A fitted model's guesses (not calculations)

Within ML-DFT-r2SCAN, BaSr2Li6Mo6O24 (P-1, no. 2) is found to have a formation enthalpy of -2.53 eV per atom.